Predictions of a model fitted to DFT for possibly hypothetical materials

When Cr2CeTlO8 (space group P4/nnc, No. 126) is calculated with ML-r²SCAN, the hole mass (in the ab plane) is 22.3 m_e. We ran ML-r²SCAN+rVV10 on AcHI2 (space group R3m, No. 160) and found that its hole mass (in the ab plane) is 1.90 m_e. When Mg2Ca2Sb2O (space group I4/mmm) is calculated with ML-r²SCAN+rVV10, the hole mass (in the ab plane) is 0.279 m_e. We ran ML-r²SCAN+rVV10 on TlVLi2Cl6 (space group R-3) and found that its hole mass (in the ab plane) is 3.3 m_e. We ran ML-r²SCAN+rVV10 on GaIn2YCs2Te7 (space group I-42m, No. 121) and found that its hole mass (in the ab plane) is 0.77 m_e. When PtGa2Se4 (space group I4/m, No. 87) is calculated with ML-r²SCAN+rVV10, the hole mass (in the ab plane) is 1.12 m_e. We ran ML-r²SCAN+rVV10 on Cd3Cs7Cl13 (space group I4/mcm, No. 140) and found that its hole mass (in the ab plane) is 5.6 m_e. We ran ML-r²SCAN on BaBe(OH)4 (space group P63) and found that its hole mass (in the ab plane) is 7.1 m_e. When AgYTeS (space group R3m) is calculated with ML-r²SCAN, the hole mass (in the ab plane) is 0.39 m_e. When PdNiO3 (space group R3c) is calculated with ML-r²SCAN+U, the hole mass (in the ab plane) is 3.4 m_e. When AlTlLi2Te4 (space group I-42m, No. 121) is calculated with ML-r²SCAN, the hole mass (in the ab plane) is 0.65 m_e. We ran ML-r²SCAN on CuPS3 (space group P-3m1, No. 164) and found that its hole mass (in the ab plane) is 1.06 m_e. We ran ML-r²SCAN on InI4F13 (space group I-4, No. 82) and found that its hole mass (in the ab plane) is 13.1 m_e. When Fr2MoOF5 (space group I4mm) is calculated with ML-r²SCAN+U, the hole mass (in the ab plane) is 27.6 m_e. When In2NiAgS4 (space group I-4, No. 82) is calculated with ML-r²SCAN+rVV10, the hole mass (in the ab plane) is 2.13 m_e. When Ti2AcNaO6 (space group R3, No. 146) is calculated with ML-r²SCAN, the hole mass (in the ab plane) is 2.31 m_e.